Estimates for ideal, clean interfaces

hexagonal WC(10-11) on top of cubic LaB6(111)
functional: surrogate r²SCAN+rVV10
work of separation (WoS): 3.05 J/m^2

tetragonal Ni3P(110) on top of hexagonal Tm(10-11)
functional: surrogate r²SCAN+rVV10
work of separation (WoS): 3.64 J/m^2

Pnma ZrGe(110) on Ibam Ti6Ge5(010)
functional: surrogate r²SCAN+rVV10
work of separation (WoS): 3.34 J/m^2

P212121 ZnO2H2(010) on R-3m CaCN2(11-20)
functional: surrogate r²SCAN+rVV10
work of separation (WoS): 1.06 J/m^2

α-V2C(111) on top of B2 HoRh(100)
functional: surrogate r²SCAN+rVV10
work of separation (WoS): 4.45 J/m^2

P6/mmm LaZn5(0001) on P4/mmm CuAu(001)
functional: surrogate r²SCAN+rVV10
work of separation (WoS): 3.28 J/m^2

B2 TiTc(100) on top of orthorhombic ZrSi(010)
functional: surrogate r²SCAN+rVV10
work of separation (WoS): 4.61 J/m^2

cubic LuMg(111) on top of anti-ThCr2Si2-type Gd2BiO2(101)
functional: surrogate r²SCAN+rVV10
work of separation (WoS): 2.43 J/m^2

cubic Lu2Ti2O7(110) on top of cubic Tl2PtCl6(110)
functional: surrogate r²SCAN+rVV10
work of separation (WoS): 0.54 J/m^2

rhombohedral Ni3S2(10-11) on top of 1T-PdTe2(0001)
functional: surrogate r²SCAN+rVV10
work of separation (WoS): 0.91 J/m^2

hcp Os(0001) on top of bcc Li(100)
functional: surrogate r²SCAN+rVV10
work of separation (WoS): 2.82 J/m^2

rutile RuO2(101) on top of tetragonal TiAl(001)
functional: surrogate r²SCAN+rVV10
work of separation (WoS): 6.68 J/m^2

tetragonal HgCdTe2(001) [zincblende (100)] on top of hexagonal InGaO3(10-12)
functional: surrogate r²SCAN+rVV10
work of separation (WoS): 0.46 J/m^2

cubic TaC(100) on top of bcc Ta(110)
functional: surrogate r²SCAN+rVV10
work of separation (WoS): 4.2 J/m^2

I4/mmm TaNi2(001) on F-43m YPtSb(100)
functional: surrogate r²SCAN+rVV10
remark: this method failed a lab check: work of separation
work of separation (WoS): 2.67 J/m^2

Ag(111) on SrMoO4(112) (scheelite structure)
functional: surrogate r²SCAN+rVV10
remark: this method failed a lab check: a work of adhesion's change between two substrates
interfacial cleavage energy: 0.59 J/m^2

tetragonal YSi2(101) on top of monoclinic CuAl(10-1)
functional: surrogate r²SCAN+rVV10
work of separation (WoS): 2.01 J/m^2

cubic ZrB12(100) on top of hexagonal LaCu2(10-11)
functional: surrogate r²SCAN+rVV10
work of separation (WoS): 3.12 J/m^2

tetragonal Mo2B(001) on top of α-Pt2Si(112)
functional: surrogate r²SCAN+rVV10
work of separation (WoS): 4.26 J/m^2

tetragonal ZnGa2Te4(100) on top of orthorhombic KAuO2(010)
functional: surrogate r²SCAN+rVV10
work of separation (WoS): 0.26 J/m^2

monoclinic Ta2Te3(20-1) on top of pyrite-type PdAs2(100)
functional: surrogate r²SCAN+rVV10
work of separation (WoS): 0.47 J/m^2

trigonal Co2AlSi2(11-20) on top of L12 VIr3(111)
functional: surrogate r²SCAN+rVV10
work of separation (WoS): 4.44 J/m^2

orthorhombic Cu3Sn(100) on top of cubic MgAg(100)
functional: surrogate r²SCAN+rVV10
work of separation (WoS): 1.88 J/m^2

SiC(111)B (F-43m) on top of loellingite FeAs2(001)
functional: surrogate r²SCAN+rVV10
work of separation (WoS): 2.85 J/m^2

trigonal GeO2(10-10) on top of tetragonal Ba3SiO5(110)
functional: surrogate r²SCAN+rVV10
work of separation (WoS): 2.67 J/m^2

tetragonal Ta2Si(112) on top of xenotime TbPO4(110)
functional: surrogate r²SCAN+rVV10
remark: this method failed a lab check: work of separation
work of separation (WoS): 1.63 J/m^2

tetragonal Sn(100) on top of orthorhombic Co2Si(101)
functional: surrogate r²SCAN+rVV10
work of separation (WoS): 2.86 J/m^2

hexagonal Pt2Si3(10-10) on top of hexagonal Ti(10-11)
functional: surrogate r²SCAN+rVV10
work of separation (WoS): 3.98 J/m^2

P63/mmc SrCuAs(0001) on P-3m1 HfS2(0001)
functional: surrogate r²SCAN+rVV10
work of separation (WoS): 0.97 J/m^2

rhombohedral Bi3Se4(0001) on top of anti-ThCr2Si2-type Gd2BiO2(103)
functional: surrogate r²SCAN+rVV10
work of separation (WoS): 0.91 J/m^2

delafossite PtCoO2(01-12) on top of cubic NiAl(110)
functional: surrogate r²SCAN+rVV10
work of separation (WoS): 2.71 J/m^2

tetragonal FePt(001) on top of orthorhombic BaPd(010)
functional: surrogate r²SCAN+rVV10
work of separation (WoS): 1.94 J/m^2